Neural-network predictions for materials that may not exist (not simulated directly).

With ML-HSE06 hybrid DFT, we obtain for Sr7Ru4O15 (space group R32) an estimated band-gap energy of 1.35 eV.